Estimates from a network trained on simulations for materials that may not exist (not first-principles results)

With ML-r²SCAN, we obtain for the (10-11) surface of Mg7 N9 (R-3) a work function of 3.4 eV. Calculations on Ge on P's site in Na3BP2 (P21/c) with ML-r2SCAN with HSE06 band edges (remark: further charges may be stable) yield a transition level above valence band (0/-1) of 1.1 eV. With ML-r2SCAN, quasi-harmonic to first order, we obtain for AgAu3Zn4 (I4mm) a mean linear thermal expansion at 300 K by r2SCAN of 20 10⁻⁶/K. With ML-r2SCAN+U+rVV10, we obtain for Cl9 Mn1 Pb2 Rb3 (P-3m1) a mean electron mass of 0.6 electron masses. With ML-HSE06 with spin-orbit coupling, we obtain for C2 Pd1 (I4_1/amd) an estimated band gap of 0.0 eV. With ML-r²SCAN, we obtain for glassy TaHfOx (Ta:Hf = 66:34) (remark: a learned potential made the glass) a static dielectric constant of 18. Calculations on a Ge channel with an a-LuTaO4 dielectric with ML-r2SCAN with hybrid band edges (remark: a learned potential made the glass; this method failed a lab check) yield an electron barrier of 2.3 eV. With ML-r²SCAN, we obtain for the B_N + N_B antisite pair in B4 N1 (Cm) (charge: 0) an energy to exchange two nearby atoms of 2.2 eV. With ML-r2SCAN+rVV10, we obtain for Br1 C9 Cl1 Mg10 N18 (P2/m) (remark: without LO-TO splitting) a top optical phonon of 2337 cm⁻¹. With ML-HSE, we obtain for Al1 O6 Ru1 W1 (P2_1/c) an estimated band gap of 1.6 eV. With ML-r2SCAN with HSE06's shift, we obtain for glassy Ba–Te–Se (30 at.% Ba, 5 at.% Te and 65 at.% Se) (remark: a learned potential made the glass; this method failed a lab check) an estimated Tauc gap of 1.8 eV. With ML-r2SCAN+rVV10, we obtain for a film of perovskite YScO3(100) on tetragonal AgAlSe2(110) (remark: this method failed a lab check) a work of separation of 1.4 J/m². With ML-r2SCAN+rVV10, we obtain for the (11-1) surface of Cs1 Ga1 Se3 (P2_1/c) an ionization potential of 4.6 eV. Calculations on a rhombohedral Ca2PI(10-14)/cubic Mg2Sn(111) junction, coincidence cell 3 with ML-r2SCAN+rVV10 with HSE06 band edges yield a valence offset (film less substrate) of -1.7 eV. With ML-HSE06+SOC, we obtain for Ge/Zn0.75Mg0.25Se on GaAs(001) (remark: this method failed a lab check) a hole barrier from the first layer into the second of 1.7 eV. With ML-HSE06+D3, we obtain for Ca1 Cl1 In2 Se3 (Cm) an energy of formation of -1.2 eV per atom.